Estimated by a model fitted to DFT

ML-estimated r2SCAN+rVV10 gives an Ag₂BaGeS₄(001)/PbF₄(001) stack a separation work of 0.62 J m⁻². ML-estimated r2SCAN+rVV10 gives a LaFeO₃(100)/ScF₃(110) stack a separation work of 1.77 J m⁻². ML-estimated r2SCAN+rVV10 gives a LuRh₂(100)/TlInS₂(10-10) stack (remark: this method failed a lab check: work of separation) a separation work of 2.08 J m⁻². ML-estimated r2SCAN+rVV10 predicts that Cmcm HfSi2(021) on P63/mcm Hf5Ge3(10-10) has a separation work of 3.46 J m⁻². ML-estimated r2SCAN+rVV10 gives a Gd₃GaO₆(110)/TlCl(100) stack a separation work of 0.61 J m⁻². ML-estimated r2SCAN+rVV10 gives R-3 CaSnF6(01-12) on P63/mmc MoSe2(0001) a separation work of 0.2 J m⁻². ML-estimated r2SCAN+rVV10 gives a V₃B₂(100)/AgAuF₄(101) stack (remark: this method failed a lab check: work of separation) a separation work of 3.88 J m⁻². ML-estimated r2SCAN+rVV10 predicts that Zn(0001) on S-ended Ti2SC(0001) (211 MAX structure) (remark: this method has passed no lab check, and failed one on pairs that react) has an ideal work of separation (W_sep) of 1.02 J m⁻². ML-estimated r2SCAN+rVV10 gives a GeAsSe(001)/triclinic HfZrO₄(001) [baddeleyite (001)] stack a separation work of 0.51 J m⁻². ML-estimated r2SCAN+rVV10 gives Pbcm TlF(100) on P21/m HfSe3(001) a separation work of 0.28 J m⁻². ML-estimated r2SCAN+rVV10 predicts that a MoC(10-10)/NbIr₃(100) stack has a separation work of 5.75 J m⁻². ML-estimated r2SCAN+rVV10 gives I4/mmm TiAl3(112) on Cmcm Ca3VN3(100) (remark: this method failed a lab check: work of separation) a separation work of 1.21 J m⁻².